Rough figures, taken from calculations and perturbed at random

At the approximate r2SCAN level, the 0 state of interstitially diffusing S in MgO (rock-salt) shows a rate-limiting migration barrier (in all three dimensions) of 1.15 eV.
At the approximate r2SCAN level, titanium migration by the interstitial mechanism in LaAlO3 (space group R-3c) (rhombohedral, charge +2) (remark: At the highest saddle the closed shell isn't the lowest electronic state; If the spin changes on the way, to 2 unpaired electrons, the barrier in r2SCAN could be as low as 0.64 eV; If the spin changes on the way, to 2 unpaired electrons, the barrier in HSE06 could be as low as 0.59 eV) shows a migration enthalpy (along [1 2 -1]) of 1.32 eV.